Estimates, from a fitted model

For each compound: ML-estimated atomic volume [Å³ per atom]; ML-estimated shear modulus [GPa]; ML-estimated enthalpy of formation ΔH_f [eV/atom]; ML-estimated highest zone-centre phonon frequency [cm⁻¹]
Al9Y5Li2: 20.6 50 -0.48 375
Ti2Ca3K3H12: 13.87 23.9 -0.48 1273
RbNdTe2O6: 17.98 20.9 -2.03 764
Ru2ErSr3O9 (#194): 13.22 56 -2.55 764
SbH3Cl6O: 21.0 4.93 -0.83 2203
Ca2Pt2Ge: 21.1 35.5 -0.92 249
ZnBaS2: 24.4 28.5 -1.73 345
TlGeZn: 22.3 16.0 0.06 177